Ag$_{4}$Co$_{3}$Ge$_{2}$Si$_{2}$ (Immm, No. 71)
functional: ML-r2SCAN
interband part of Im ε(ω) at a photon energy of 0.5 eV: 38.6

Ag9Au3S8 (I-42m)
functional: ML-r2SCAN
interband part of Im ε(ω) at a photon energy of 0.5 eV: 26.2

Mg3In12CuIr8 (Cmmm)
functional: ML-r2SCAN
interband part of Im ε(ω) at a photon energy of 0.5 eV: 63

V$_{2}$Ni$_{3}$Pd$_{2}$ intermetallic (C2/m, No. 12)
functional: ML-r2SCAN
interband part of Im ε(ω) at a photon energy of 0.5 eV: 79

Co5Zn (Cmmm)
functional: ML-r2SCAN
interband part of Im ε(ω) at a photon energy of 0.5 eV: 76

Pd$_{4}$Ni$_{3}$Zn$_{2}$ intermetallic (C2/m, No. 12)
functional: ML-r2SCAN
interband part of Im ε(ω) at a photon energy of 0.5 eV: 85

rhenium copper silicide (ReCuSi) (Pnma, No. 62)
functional: ML-r2SCAN
interband part of Im ε(ω) at a photon energy of 0.5 eV: 36.8

Pd$_{2}$Zn$_{12}$Nb$_{4}$La$_{3}$Ca$_{6}$ (P-6m2, No. 187)
functional: ML-r2SCAN
interband part of Im ε(ω) at a photon energy of 0.5 eV: 76

Pt$_{2}$AgMg intermetallic (R-3m, No. 166)
functional: ML-r2SCAN
interband part of Im ε(ω) at a photon energy of 0.5 eV: 39.8

Al6Zn3Ga3SbIr (R3m)
functional: ML-r2SCAN
interband part of Im ε(ω) at a photon energy of 0.5 eV: 82

Y$_{6}$Zr$_{2}$Ge$_{29}$Ir (R3m, No. 160)
functional: ML-r2SCAN
interband part of Im ε(ω) at a photon energy of 0.5 eV: 56

palladium selenide (PdSe) (P4$_{2}$/mmc, No. 131)
functional: ML-r2SCAN
interband part of Im ε(ω) at a photon energy of 0.5 eV: 1.99